Surrogate-model predictions

AlN, scandium-nickel pair (Sc_Al–Niᵢ) by surrogate HSE06 → complex binding energy ((Sc_Al–Niᵢ)⁺¹ from Sc_Al⁰ + Niᵢ⁺¹, isolated defects minus complex) 0.24 eV
low quartz (SiO₂), germanium-lithium pair (Ge_Si–Liᵢ) by ML-HSE06 → complex binding energy (EF at midgap, isolated defects minus complex) 0.02 eV
alpha-Al₂O₃ (R3̄c, no. 167), sulfur-manganese pair (S_O–Mnᵢ) by estimated HSE06 → complex binding energy ((S_O–Mnᵢ)⁺¹ from S_O⁰ + Mnᵢ⁺¹, isolated defects minus complex) 0.39 eV
InGaZnO₄ (P2/m, no. 10), magnesium-manganese pair (Mg_In–Mnᵢ), long-range-ordered alloy by ML-predicted HSE06 → complex binding energy ((Mg_In–Mnᵢ)⁺¹ from Mg_In⁻¹ + Mnᵢ⁺², isolated defects minus complex) 1.28 eV
GaN, nitrogen-nitrogen pair (N_Ga–Nᵢ) by surrogate HSE06 → complex binding energy (neutral pair from neutral constituents, isolated defects minus complex) 3.38 eV
zinc-blende GaAs (F-43m), Ge on Ga's site next to interstitial Ni by ML-estimated HSE06 → complex binding energy ((Ge_Ga–Niᵢ)⁺¹ from Ge_Ga⁺¹ + Niᵢ⁰, isolated defects minus complex) 0.06 eV
bixbyite In₂O₃ (Ia3̄, no. 206), tungsten-vacancy pair (WIn–VO) by ML-HSE06 → complex binding energy ((W_In–V_O)⁺² from W_In⁺³ + V_O⁺¹ + 2 e⁻, isolated defects minus complex) 0.15 eV
monoclinic ZrO₂, phosphorus-tin pair (PO–SnZr) by ML-estimated HSE06 → complex binding energy (EF at midgap, isolated defects minus complex) 0.79 eV
beta-Si3N4 (P63/m), Sc on Si's site next to Sn on Si's site by ML-HSE06 → complex binding energy (neutral pair from neutral constituents, isolated defects minus complex) 0.05 eV
2H-WSe2 (P63/mmc), N on Se's site next to Sc on W's site by ML-predicted HSE06 → complex binding energy ((N_Se–Sc_W)⁻² from N_Se⁻¹ + Sc_W⁻¹, isolated defects minus complex) 0.04 eV
Si, potassium-lithium pair (Kᵢ–Liᵢ) by ML-HSE06 → complex binding energy (EF at the CBM, isolated defects minus complex) -0.27 eV
zinc-blende Si₀.₅Ge₀.₅, boron-tin pair (BSi–SnSi), long-range-ordered alloy by surrogate HSE06 → complex binding energy (neutral pair from neutral constituents, isolated defects minus complex) 0.09 eV
C (Fd3̄m, no. 227), carbon-copper pair (Cᵢ–Cuᵢ) by estimated HSE06 → complex binding energy ((Cᵢ–Cuᵢ)⁰ from Cᵢ⁰ + Cuᵢ⁰, isolated defects minus complex) 3.78 eV
diamond-cubic Ge (Fd-3m), Bi on Ge's site next to Te on Ge's site by ML-predicted HSE06 → complex binding energy ((Bi_Ge–Te_Ge)⁺¹ from Bi_Ge⁺¹ + Te_Ge⁺² + 2 e⁻, isolated defects minus complex) 0.33 eV
rutile GeO₂ (P4₂/mnm, no. 136), silicon-tantalum pair (SiGe–TaGe) by ML-predicted HSE06 → complex binding energy ((Si_Ge–Ta_Ge)⁺¹ from Si_Ge⁰ + Ta_Ge⁺¹, isolated defects minus complex) 0.11 eV
h-BN, iodine-tantalum pair (IN–TaB) by ML-HSE06 → complex binding energy ((I_N–Ta_B)⁺³ from I_N⁺² + Ta_B⁺¹, isolated defects minus complex) -0.34 eV
ordered Hf₀.₅Zr₀.₅O₂ (Pc, no. 7), sulfur-tungsten pair (SO–WHf), long-range-ordered alloy by ML-estimated HSE06 → complex binding energy ((S_O–W_Hf)⁺¹ from S_O⁰ + W_Hf⁺¹, isolated defects minus complex) 0.67 eV
4H-SiC, copper-scandium pair (CuC–ScC) by ML-estimated HSE06 → complex binding energy (neutral pair from neutral constituents, isolated defects minus complex) 1.61 eV
ZnO, iron-phosphorus pair (FeZn–PZn) by surrogate HSE06 → complex binding energy (neutral pair from neutral constituents, isolated defects minus complex) 0.3 eV
2H-MoS₂, chlorine-cobalt pair (Cl_S–Coᵢ) by ML-HSE06 → complex binding energy (EF at the CBM, isolated defects minus complex) 0.29 eV
CuAu-I ordered In₀.₅Ga₀.₅As, lithium-tin pair (LiIn–SnIn), long-range-ordered alloy by ML-estimated HSE06 → complex binding energy (EF at the CBM, isolated defects minus complex) 0.53 eV
2H-WS2 (P63/mmc), Mn on W's site next to Se on S's site by surrogate HSE06 → complex binding energy (neutral pair from neutral constituents, isolated defects minus complex) -0.01 eV
A-La₂O₃, hafnium-copper pair (Hf_La–Cuᵢ) by surrogate HSE06 → complex binding energy (EF at the CBM, isolated defects minus complex) 0.56 eV
monoclinic HfO2 (P21/c), As on Hf's site next to interstitial Na by ML-estimated HSE06 → complex binding energy ((As_Hf–Naᵢ)⁻² from As_Hf⁻³ + Naᵢ⁺¹, isolated defects minus complex) 1.49 eV
β-Ga₂O₃ (C2/m, no. 12), germanium-tellurium pair (GeGa–TeO) by ML-HSE06 → complex binding energy ((Ge_Ga–Te_O)⁺¹ from Ge_Ga⁺¹ + Te_O⁰, isolated defects minus complex) 0.01 eV
cubic BAs (F4̄3m, no. 216), gallium-magnesium pair (GaB–MgB) by ML-predicted HSE06 → complex binding energy ((Ga_B–Mg_B)⁻¹ from Ga_B⁰ + Mg_B⁻¹, isolated defects minus complex) -0.11 eV
HfSiO₄ (I4₁/amd, no. 141), fluorine-magnesium pair (FO–MgHf) by surrogate HSE06 → complex binding energy ((F_O–Mg_Hf)⁻³ from F_O⁻¹ + Mg_Hf⁻², isolated defects minus complex) -0.52 eV
Cu2O (Pn-3m), interstitial Cl next to interstitial K by ML-HSE06 → complex binding energy (EF at the VBM, isolated defects minus complex) -0.16 eV
GaP, zirconium-vacancy pair (ZrGa–VP) by surrogate HSE06 → complex binding energy ((Zr_Ga–V_P)⁻² from Zr_Ga⁰ + V_P⁻², isolated defects minus complex) 2.17 eV
InP, beryllium-iron pair (BeIn–FeIn) by ML-predicted HSE06 → complex binding energy ((Be_In–Fe_In)⁻² from Be_In⁻¹ + Fe_In⁻¹, isolated defects minus complex) -0.33 eV
rutile SnO₂ (P4₂/mnm, no. 136), calcium-antimony pair (CaSn–SbSn) by ML-estimated HSE06 → complex binding energy ((Ca_Sn–Sb_Sn)⁺¹ from Ca_Sn⁰ + Sb_Sn⁺¹, isolated defects minus complex) 0.34 eV